silver (100)/1L germanium monosulfide contact by ML-r²SCAN+rVV10 => unrelaxed work of adhesion 0.82 J/m2
Ta2AlC (0001)/La3TaO7 (100) by ML-r²SCAN+rVV10 with HSE06 band edges (remark: this method failed a lab check) => Φ_Bn 2.62 eV
rhombohedral Sb2Te2S (No. 166), Sn replacing Sb, at the allowed chemical potentials that minimize its formation energy by ML-r²SCAN+rVV10 with HSE06 band edges (remark: further charges may be stable) => defect formation energy at mid-gap 0.04 eV
amorphous Si68Al24Ta8 oxynitride with 11% N by ML-r²SCAN+rVV10 (remark: a learned potential made the glass) => Young modulus 91 GPa
monoclinic BiCaO3 (No. 14) by ML-DFT (r2SCAN) => modulus of rigidity 56 GPa
tetragonal cesium tellurate (No. 139), (001) surface plane by ML-DFT (r2SCAN) => valence band maximum below the vacuum level 3.83 eV
amorphous In-S-Se (40 at.% S and 12 at.% Se, balance In) by ML-r²SCAN+rVV10 (remark: a learned potential made the glass) => volumetric mass density 5.25 g cm⁻³
cubic FLiBe (No. 227) by ML-r²SCAN+rVV10 (remark: without LO-TO splitting) => highest Γ-point phonon frequency 824 cm^-1
samarium oxysulfide (01-11)/cesium lead chloride (100), lattice match 3 by ML-r²SCAN+rVV10 with HSE06 band edges (remark: 4f levels left out) => valence band offset E_v(Sm2O2S) − E_v(CsPbCl3) -0.88 eV
tetragonal yttrium disilicide (103) with a gadolinium stannate (110) overlayer by ML-r²SCAN+rVV10 (remark: this method failed a lab check) => work of separation (WoS) 1.32 J/m2
amorphous SiCaON (31.1 at.% Si, 10.4 at.% Ca, 30.4 at.% O and 28.1 at.% N) by ML-r²SCAN+rVV10 (remark: a learned potential made the glass) => formation energy per atom -2.14 eV/atom
NaNH2SeO3 (P21/c) by ML-r²SCAN+rVV10 => average electron effective mass 0.62 mₑ
tetragonal InLiSi2As4 (No. 82) by an ML model of an optimally tuned hybrid with spin-orbit coupling => estimated E_g 1.79 eV
calcium telluride (100)/BaAgSb (11-20) by ML-r²SCAN+rVV10 with HSE06 band edges => valence band offset E_v(CaTe) − E_v(BaAgSb) -1.37 eV
lanthanum monosulfide (100)/CdZnTe2 (100) [zincblende (110)], lattice match 4 by ML-r²SCAN+rVV10 with HSE06 band edges (remark: this method failed a lab check) => Φ_Bn 0.43 eV
trigonal Al4Lu2O9 (No. 165), Al–Lu antisite pair, charge: 0 by ML-DFT (r2SCAN) => close anti-site pair energy 1.63 eV
trigonal Si8Sb6As8Te9 (No. 149), temperature: 300 by ML-DFT (r2SCAN) => mean κ_lat at 300 K with no phonon–isotope scattering (r2SCAN phonon BTE) 3.6 W/(m·K)
amorphous SiO2/HfO2 with an oxide layer of 75% Ge and 25% Ce by ML-DFT (r2SCAN) (remark: a learned potential made the glass; this method failed a lab check; the HfO2 is largely crystalline) => threshold voltage shift ΔV_th -0.296 V
Ir2Sn (P-3m1), (10-10) surface by ML-DFT (r2SCAN) => E_vac − E_F 4.68 eV
monoclinic As2Te2O9 (No. 9) by ML-DFT (r2SCAN) => hole mass 3.23 mₑ
monoclinic Pt2Ca2Ge (No. 15), (111) surface plane by ML-DFT (r2SCAN) => E_surf 0.97 J/m2
MnPtBe (P4/mmm) by ML-DFT (r2SCAN) => estimated E_g 0.00 eV
cubic BaHg7Mg24Se32 (No. 215) by ML-HSEsol => estimated E_g 2.25 eV
P-4m2 InGaP2(100) [zincblende (110)] on Pcca BiGaO3(001) by ML-r²SCAN+rVV10 with HSE06 band edges => valence band offset E_v(InGaP2) − E_v(BiGaO3) 1.75 eV